{"formula": "LiSi3B6C4(010) surface", "sg": "P2/c, #13", "case": "from the bulk band edges", "xc": "ML-HSE06", "ionization potential [eV]": 4.70}
{"formula": "Zn2CaK2Se4", "sg": "C2/m, #12", "xc": "ML-r2SCAN", "shear modulus G [GPa]": 18.1}
{"formula": "amorphous Si71Li21Mg8 oxide", "xc": "ML-r²SCAN+rVV10", "remark": "a learned potential made the glass", "Young's modulus [GPa]": 68}
{"formula": "Li3Sb(111) (Fm-3m) with a KLaTe2(10-11) (R-3m) overlayer", "xc": "ML-r²SCAN+rVV10", "remark": "this method failed a lab check", "work of separation per unit area [J/m²]": 0.60}
{"formula": "AlAs(110) (F-43m)/Gd2O3(110) (Ia-3) interface", "xc": "ML-r²SCAN+rVV10 with HSE06 band edges", "remark": "4f levels left out", "VBM of AlAs relative to Gd2O3 [eV]": 2.94}
{"formula": "LaPtO2", "sg": "R-3m", "xc": "ML-HSE06", "low-frequency dielectric constant": 16.7}
{"formula": "As2Te3(001) (C2/m)/Ca2SiO4(010) (Pnma) interface", "xc": "ML-r²SCAN+rVV10 with HSE06 band edges", "VBM of As2Te3 relative to Ca2SiO4 [eV]": 2.60}
{"formula": "ZrRu/3C-SiC(100) contact", "xc": "ML-r²SCAN with HSE06 band edges", "remark": "this method failed a lab check", "Schottky barrier height for electrons [eV]": 0.43}
{"formula": "RhGe/Si(100) contact, with segregated Sc", "xc": "ML-r²SCAN with HSE06 band edges", "remark": "this method failed a lab check", "Schottky barrier height for electrons [eV]": 0.49}
{"formula": "AlZnAsS", "sg": "Pca2_1, #29", "xc": "ML-r2SCAN", "ΔH_f [eV/atom]": -0.79}
{"formula": "Be3B7N7Te3", "sg": "P-1", "xc": "ML-G0W0 with spin-orbit coupling", "estimated VBM–CBM gap [eV]": 2.58}
{"formula": "C15H12F2O4", "sg": "P-1, #2", "xc": "ML-r²SCAN+rVV10", "electron band mass [m_0]": 8.8}